# Neural-network predictions for possibly hypothetical materials (not simulated directly)

Compound & Functional & Interfacial energy γ [J/m²] \\
\hline
AlSb(001) contacted by Hf$_{5}$Ge$_{3}$ & ML-r²SCAN & 0.8 \\
ZnO(0001) contacted by Hf$_{2}$Ni & ML-r²SCAN & -5.7 \\